Surrogate-model predictions

P-6m2 WN(10-10)/P6_3/mmc BaAgP(10-10) junction / ML-predicted r2SCAN+rVV10 (remark: this method failed a lab check: work of separation) / work of separation W_sep: 0.66 J/m2
Pnma BeAl2O4(010)/Pm-3m BaSnO3(100) junction / ML-predicted r2SCAN+rVV10 / work of separation W_sep: 1.76 J/m2
P-1 Nb2Se9(010)/P-3m1 SrZn2As2(10-11) junction / ML-predicted r2SCAN+rVV10 / work of separation W_sep: 0.46 J/m2
C2/m Ti8Se3(001)/Fm-3m Pd(110) junction / ML-predicted r2SCAN+rVV10 / work of separation W_sep: 4.2 J/m2
Cd(0001) on C-ended W2C(110) (ζ-Fe2N structure) / ML-predicted r2SCAN+rVV10 (remark: this method has passed no lab check, and failed one on pairs that react) / work of separation W_sep: 1.69 J/m2
Ba(110)/IrO2(110) stack / ML-predicted r2SCAN+rVV10 (remark: this method has passed no lab check, and failed one on pairs that react) / work of separation W_sep: 3.47 J/m2
Fm-3m Al(110)/Pm-3m Ni3Ge(110) junction / ML-predicted r2SCAN+rVV10 / work of separation W_sep: 4.5 J/m2
Pm-3n V3Ge(111)/P6_3/mmc Hf2S(10-10) junction / ML-predicted r2SCAN+rVV10 / work of separation W_sep: 3.25 J/m2
P-3m1 TiTe2(0001)/Pm-3m ZrIr3(100) junction / ML-predicted r2SCAN+rVV10 / work of separation W_sep: 2.01 J/m2
Pm-3m Ni3Si(110)/Fm-3m LuS(100) junction / ML-predicted r2SCAN+rVV10 / work of separation W_sep: 2.73 J/m2
I4/m Ba2CaWO6(112)/F-43m ZnSe(110) junction / ML-predicted r2SCAN+rVV10 / work of separation W_sep: 0.87 J/m2
P4/mmm NbIr(100) on Pnma Ni2Ge(100) / ML-predicted r2SCAN+rVV10 / work of separation W_sep: 4.53 J/m2
Pm-3m VIr3(111) on Fd-3m LuIr2(111) / ML-predicted r2SCAN+rVV10 / work of separation W_sep: 5.03 J/m2
Pm-3m MgAu(110) on I41md TaAs(103) / ML-predicted r2SCAN+rVV10 / work of separation W_sep: 1.47 J/m2
R-3 La4Ti3O12(0001)/Pnma BaCu2Se2(001) junction / ML-predicted r2SCAN+rVV10 / work of separation W_sep: 0.9 J/m2
R-3m Ti8C5(0001)/Pnma CaH2(001) junction / ML-predicted r2SCAN+rVV10 (remark: this method failed a lab check: work of separation) / work of separation W_sep: 2.05 J/m2
P-3m1 Ta2C(0001)/P6_3/mcm Zr5Al3C(10-10) junction / ML-predicted r2SCAN+rVV10 / work of separation W_sep: 4.35 J/m2
R-3m Bi(01-12)/R-3 CaPdF6(11-20) junction / ML-predicted r2SCAN+rVV10 (remark: this method failed a lab check: work of separation) / work of separation W_sep: 1.39 J/m2
Fm-3m BaSe(100)/R-3c GaBO3(10-11) junction / ML-predicted r2SCAN+rVV10 / work of separation W_sep: 1.09 J/m2
P6_3/mmc BaNiO3(10-10)/R-3m NaRhO2(0001) junction / ML-predicted r2SCAN+rVV10 / work of separation W_sep: 1.55 J/m2
Pm-3m NdCd(110)/Pmmn Ag3Sn(100) junction / ML-predicted r2SCAN+rVV10 / work of separation W_sep: 1.88 J/m2
Cmcm NbB(111)/Pnma PbCl2(100) junction / ML-predicted r2SCAN+rVV10 (remark: this method failed a lab check: work of separation) / work of separation W_sep: 1.21 J/m2
Pm-3m HoTl(110)/I4/mmm Y2BiO2(101) junction / ML-predicted r2SCAN+rVV10 / work of separation W_sep: 1.6 J/m2
Cmce CoGe2(201) on P21/c Bi2O3(10-1) / ML-predicted r2SCAN+rVV10 (remark: this method failed a lab check: work of separation) / work of separation W_sep: 0.5 J/m2